Crystal & Theory & Remark & eWF [eV] \\
\hline
Al$_{3}$Nb gate electrode on a-Al$_{2}$O$_{3}$ & ML-DFT-r2SCAN & a learned potential made the glass; this method failed a lab check & 3.73 \\
crystalline Ga gate electrode on a-Al$_{2}$O$_{3}$ & ML-DFT-r2SCAN & a learned potential made the glass; this method failed a lab check & 4.01 \\
MgNi gate electrode on a-SiO$_{2}$ & ML-DFT-r2SCAN & a learned potential made the glass; this method failed a lab check & 3.37 \\
crystalline Mo$_{3}$Zr gate electrode on a-Al$_{2}$O$_{3}$ & ML-DFT-r2SCAN & a learned potential made the glass; this method failed a lab check & 3.95 \\
Zn3Ca on amorphous SiO2 & ML-DFT-r2SCAN & a learned potential made the glass; this method failed a lab check & 3.14 \\
crystalline Nb3TiN4 on amorphous HfSiO4 with 4.5 O/nm² between them & ML-DFT-r2SCAN & a learned potential made the glass; this method failed a lab check & 5.33 \\
crystalline Nb3Mo on amorphous ZrO2 with 7 O/nm² between them & ML-DFT-r2SCAN & a learned potential made the glass; this method failed a lab check & 4.00 \\
IrV on amorphous SiO2 & ML-DFT-r2SCAN & a learned potential made the glass; this method failed a lab check & 4.29 \\
YTa gate electrode on a-Al$_{2}$O$_{3}$ & ML-DFT-r2SCAN & a learned potential made the glass; this method failed a lab check & 3.39 \\
VRu on amorphous ZrO2 & ML-DFT-r2SCAN & a learned potential made the glass; this method failed a lab check & 4.13 \\
W3Co on amorphous HfO2 & ML-DFT-r2SCAN & a learned potential made the glass; this method failed a lab check & 3.95 \\
Lu$_{3}$W gate electrode on a-ZrO$_{2}$ & ML-DFT-r2SCAN & a learned potential made the glass; this method failed a lab check & 3.56 \\